ML-r2SCAN+rVV10 with HSE06 band edges predicts that Re(0001) on LaGaO3(100) (orthorhombic perovskite structure) has an electron Schottky barrier of 1.90 eV.
ML-r2SCAN+rVV10 with HSE06 band edges predicts that NiAl(110) deposited on rhombohedral trifluoride-type AlF3(10−10) has an electron Schottky barrier of 2.52 eV.
ML-r2SCAN+rVV10 with HSE06 band edges gives W(110) deposited on calcite-type CaCO3(10−14) an electron Schottky barrier of 3.24 eV.
ML-r2SCAN+rVV10 with HSE06 band edges predicts that TiAl(101) deposited on rutile-type SnO2(101) has an electron Schottky barrier of -0.37 eV.
ML-r2SCAN+rVV10 with HSE06 band edges predicts that Pt3Sn(111) deposited on ZrO2(001) (tetragonal zirconia type) has an electron Schottky barrier of 1.57 eV.
ML-r2SCAN+rVV10 with HSE06 band edges gives Ca(001) deposited on orthorhombic perovskite-type LaGaO3(010) an electron Schottky barrier of 1.69 eV.
ML-r2SCAN+rVV10 with HSE06 band edges predicts that Ni(111) deposited on orthorhombic perovskite-type CaTiO3(001) has an electron Schottky barrier of 0.29 eV.
ML-r2SCAN+rVV10 with HSE06 band edges gives Pt(001) deposited on litharge-type PbO(001) an electron Schottky barrier of 0.95 eV.
ML-r2SCAN+rVV10 with HSE06 band edges gives Sn(100) deposited on BaO-terminated cubic perovskite-type BaTiO3(001) an electron Schottky barrier of 1.17 eV.
ML-r2SCAN+rVV10 with HSE06 band edges predicts that TiN(001) on SiC(11−20) (4H structure) has an electron Schottky barrier of 1.54 eV.
ML-r2SCAN+rVV10 with HSE06 band edges gives Pd(111) deposited on Li-terminated γ-LiAlO2-type LiAlO2(101) an electron Schottky barrier of 3.38 eV.
ML-r2SCAN+rVV10 with HSE06 band edges gives Bi(0001) on LaAlO3(10−14) (rhombohedral perovskite structure) an electron Schottky barrier of 1.85 eV.